Surrogate-model predictions

{"compound": "SrCO3(001)/Ba3MgNb2O9(0001) interface", "method": "surrogate r2SCAN+rVV10", "work of separation [J/m²]": 1.64}
{"compound": "Pm-3m NbO(100) on I4/mcm Ta2Si(101)", "method": "surrogate r2SCAN+rVV10", "work of separation [J/m²]": 4.14}